Predictions of a model fitted to DFT for known or invented materials (not simulated directly)

crystal; symmetry; functional; estimated energy band gap [eV]
Au1 Bi1 Pb3 S5; Cm; ML-GW (G0W0 from r2SCAN); 1.31